A fitted model's guesses for materials that may not exist (not calculations):

Within ML-r²SCAN, BaAu2S4 (I41/a) is found to have a polaron binding energy for electrons of 18 meV. AlBa2SiP (No. 11) was studied in ML-r²SCAN+rVV10, where its elastic constant C11 equals 55 GPa. Within ML-r²SCAN, MoBaSb2 (No. 129) is found to have an average sound velocity of 2.14 km/s. RuNbLaLiO3 (No. 12) was studied in ML-r²SCAN, where its longitudinal wave speed c_L equals 6.04 km/s. Within ML-r²SCAN, CsRb2K2TcO6 (C2/m) is found to have an energy offset of the second conduction band from the first of 0.27 eV. PbGe2O6 (C2/c) was studied in ML-r²SCAN, where its ρ equals 5.85 g/cc. Within ML-r²SCAN, Al3ZnSc2 (No. 25) is found to have a solar absorptance of an opaque sample of 43.8 %. Pd6MoW (No. 187) was studied in ML-r²SCAN, where its Im ε_inter at ħω = 0.5 eV equals 60.